Approximate values: calculated results with some random noise added.

When a lanthanum–oxygen divacancy in rhombohedral lanthanum aluminium oxide (R-3c) is treated with approximate DFT-r2SCAN, the (+2/+1) thermodynamic transition level above the valence band edge is 0.26 eV.
The binding energy of the complex (neutral defects, positive = bound) that approximate DFT-HSE06 assigns to Fe on the Ga site complexed with a F interstitial defect in GaN (gallium mononitride) (remark: Fe_Ga–F_i can rearrange into a lower defect; F_i can rearrange into a lower defect) is 0.1 eV.
Applied to a ZrSe3(001) (P2_1/m)/CdP2(100) (Pna2_1) stack, approximate r2SCAN+rVV10 with HSE06 band edges gives the valence band step from CdP2 to ZrSe3 as about -0.60 eV.
Evaluating the migration barrier for 3D diffusion for La_i diffusion in Si (elemental silicon) (3+ charge state) (remark: At the highest saddle the closed shell isn't the lowest electronic state; If the spin changes on the way, to 2 unpaired electrons, the barrier in r2SCAN could be as low as 0.94 eV; If the spin changes on the way, to 2 unpaired electrons, the barrier in HSE06 could be as low as 1.17 eV) with approximate DFT-HSE06 gives about 1.2 eV.
At the approximate DFT-HSE06 level, the binding energy of the complex (Si_La[-1] + Y_La[0] -> (Si_La-Y_La)[-1], positive = bound) for Si on the La site complexed with Y on the La site in A-type lanthanum sesquioxide (remark: Si_La–Y_La(-1) has rearranged away from the named sites; the host may rearrange around Si_La–Y_La(-1)) is about 0.04 eV.
What does approximate HSE06 + SOC give for the n-SBH change of the P_Si defect at film site 1 of Si/a-Ti0.50Si0.50 interface sample 7 (coordination environment: 3 Ti, 2 Si)? -0.06 eV.
The valence band step from MnTe to BaMoO4 that approximate r2SCAN+rVV10 with HSE06 band edges assigns to I41/a BaMoO4(112) on P63/mmc MnTe(0001) is -3.32 eV.
System: Ag migration by the interstitial mechanism in Y2O3 (Ia-3, bixbyite, charge +1); functional: approximate DFT-r2SCAN; migration barrier for 3D diffusion: about 0.78 eV.
